Crystal & Space group & System & Method & CBM effective mass [m_0] \\
\hline
spinel Yb2MgS4 & - & - & ML-r2SCAN+rVV10 & 7.6 \\
Sr2GeZn3F12 & R-3m, no. 166 & - & ML-DFT-r2SCAN & 0.90 \\
Cd4PTe2I & Pmn21, no. 31 & carriers: electrons & ML-HSE06 with spin-orbit coupling where it matters, over all directions & 0.140 \\
Be4AlHC2O & P63mc & - & ML-DFT-r2SCAN & 0.48 \\